1. melt-quenched amorphous Te-Ge-Sb-Se (18 at.% Ge, 15 at.% Sb and 11 at.% Se, balance Te): ML-r2SCAN+rVV10 (remark: a learned potential made the glass) density 5.5 g/cm³
2. Sb2GeS2 (space group No. 166): ML-r2SCAN+rVV10 predicted band gap 0.0 eV
3. (102)-oriented BaTi8NbGa26AlO5 surface (space group No. 107): ML-RPBE adsorption energy of O by RPBE -1.1 eV
4. (10-10)-oriented Sr4OBr6 surface (space group No. 186), from the bulk band edges: ML-r2SCAN+rVV10 ionization energy 6.8 eV